ML-r2SCAN gives the (001) surface of Zr3AsBi3 (space group P21/m) an E_surf of 0.32 J/m².
ML-r2SCAN with HSE06's shift predicts that amorphous Zr51Nb34La15 oxide (remark: a learned potential made the glass; this method failed a lab check) has a predicted Tauc bandgap Eg of 4.48 eV.